Neural-network predictions (not simulated directly):

ML-r²SCAN+rVV10 gives NaTl4Cl5 (space group P21/m) an effective mass of electrons of 0.5 m0.
ML-r²SCAN with HSE06's shift predicts that non-crystalline As-Ge (12 at.% Ge, balance As) (remark: a learned potential made the glass; this method failed a lab check) has a predicted band gap energy by the Tauc method of 0.9 eV.
ML-DFT (r2SCAN) predicts that monoclinic SrLu5N6 (space group C2/m) has a predicted band gap Eg of 0.0 eV.
ML-hybrid DFT (HSE06) predicts that the S_Bi defect in rhombohedral Bi2NiS4 (space group R-3m) (remark: further charges may be stable) has a (0/+) thermodynamic transition level above the valence band edge of 0.6 eV.
ML-DFT (r2SCAN) gives the orthorhombic Mg3Sc3Al4PtAu(010) surface (space group Cmcm) a workfunction of 3.3 eV.
ML-r²SCAN+U predicts that rhombohedral BaRaMgO3 (space group R32) (at 300 K) has a lattice thermal conductivity κ_pure of isotopically pure material of 2.1 W m⁻¹ K⁻¹.
ML-DFT (r2SCAN) gives tetragonal CeCu2C2 (space group I4/mmm) a Drude plasma energy ħΩ_p of 3.1 eV.
ML-G0W0 with spin-orbit coupling predicts that rhombohedral Ba15CaTe8O40 (space group R3) has a predicted band gap Eg of 5.1 eV.
ML-r²SCAN+rVV10 predicts that non-crystalline Si0.222C0.678N0.1:H (10 at.% H, 1.980 g/cm3) (remark: a learned potential made the glass) has a ΔE_form of 0.3 eV per atom.
ML-r²SCAN+rVV10 with HSE06 band edges predicts that a Ce antisite on the Ge site in GeCe2Te4 (space group R3m, rhombohedral) (at the allowed chemical potentials that minimize its formation energy) (remark: further charges may be stable) has a formation energy with the Fermi level at midgap of 1.2 eV.
ML-hybrid DFT (HSE06) predicts that monoclinic Te16H16O4Se (space group Cm) has a predicted band gap Eg of 1.0 eV.
ML-DD-RSH-CAM predicts that S vacancy in K2Na3La2Dy3S10 (space group R-3m) (remark: further charges may be stable; 4f levels left out) has a (0/+) thermodynamic transition level above the valence band edge of 3.5 eV.